ML-r²SCAN+rVV10 predicts that cubic TaN (100) on cubic Cu₃TaSe₄ (110) (remark: this method failed a lab check) has a work per unit area to separate the interface into two free surfaces of 1.1 J m⁻².
ML-HSE06 + SOC gives the In₀.₄₃₇₅Al₀.₅₆₂₅As–Zn₀.₃₁₂₅Cd₀.₆₈₇₅Se heterointerface (substrate: InP(001)) (remark: this method failed a lab check) a VBO (first layer relative to the second layer) of 0.5 eV.
ML-r²SCAN+rVV10 gives Co (0001) in contact with MgCO₃ (101̄4) (calcite structure) (remark: this method failed a lab check) a reversible work per unit area to separate the interface into two free surfaces of 0.6 J m⁻².
ML-r²SCAN+rVV10 gives the (010) surface of Na3AcBi2Te6 (space group C2/m) (from the bulk band edges) a VBM depth below vacuum of 5.1 eV.
ML-DFT-r2SCAN gives TbHoFe₄ (space group #216) a shear modulus of 39 GPa.
ML-r²SCAN+rVV10 predicts that monolayer PdSe2 on Ni(111) has a work of separation without relaxation of 2.6 J m⁻².
ML-r²SCAN+rVV10 gives Zn₂AgSi₂ (space group #127) a shear modulus of 27 GPa.
ML-r²SCAN+rVV10 gives TaRhP (space group #62) a bulk elastic modulus of 268 GPa.
ML-HSE06+D3 gives ZrF₄ (zirconium tetrafluoride) (space group #19) an E_form of -3.9 eV/atom.
ML-BEEF-vdW, on RPBE's structures predicts that the Ta₂CBi₂ (101̄4) surface (space group #166) has an E_ads(H) from BEEF-vdW of 0.0 eV.
ML-r²SCAN+D3 predicts that glassy Ge₂₇Si₁₁Te₆₂ (remark: a learned potential made the glass) has an estimated bandgap without tail states of 1.0 eV.
ML-DFT-r2SCAN gives a BaGa/amorphous HfSiO₄ stack (remark: a learned potential made the glass; this method failed a lab check) an EWF of 3.6 eV.
ML-r²SCAN+rVV10 gives glassy Sc₀.₄₂Al₀.₂₇Hf₀.₁₈Sr₀.₁₃O₁.₀₁₇N₀.₃₃₉ (remark: a learned potential made the glass) a density of 4.9 g/cm3.
ML-DFT-r2SCAN gives glassy 29.6Al₂O₃–51.9SiO₂–18.5Sc₂O₃ (mol%) (remark: a learned potential made the glass) an estimated bandgap energy with band tails included of 4.3 eV.
ML-r²SCAN+rVV10 with HSE06 band edges gives the cubic C (110)/trigonal BaMg₂Sb₂ (0001) heterojunction a VBO (film relative to the substrate) of -0.7 eV.
ML-r²SCAN+rVV10 with HSE06 band edges gives ZrN (100)/1L-antimonene (remark: this method failed a lab check) an electron barrier height of 0.5 eV.
ML-r²SCAN with HSE06 band edges predicts that the AlGaN₂ (0001̄)–Sc₅Sn₃ interface (remark: this method failed a lab check) has an electron barrier height of 1.5 eV.
ML-DFT-r2SCAN gives Zr₄PbC₂S (space group #139) a Drude plasma frequency of 4.0 eV.
ML-DFT-HSE06 predicts that the Rb₄PbO₄ (100) surface (space group #14) (from the bulk band edges) has a VBM depth below vacuum of 4.1 eV.
an ML model of the study of adsorption in HSE06+D4 (starting from r²SCAN's structures) gives the ScHf₆TaGe₁₆ (011) surface (space group #35) an adsorption energy E_ads of CO calculated using HSE06 with the D4 dispersion correction of -1.4 eV.
ML-DFT-r2SCAN gives the ZnO (0001)–Nb₃Ir interface a γ_int of -1.1 J m⁻².
ML-DFT-HSE06 predicts that Ir_Cu in Cu₂Al₂SeS₃ (space group #5) (remark: further charges may be stable) has a trap level E_t − E_v (0/1-) of 1.9 eV.
ML-DFT-r2SCAN gives Rb₂CaO₂ (space group #108) an estimated bandgap energy of 2.5 eV.
ML-DFT-r2SCAN predicts that the (001) surface of Zr4Cr3P2Pd3 (space group P4/nmm) has a hydrogen adsorption energy calculated with the r²SCAN functional of -0.4 eV.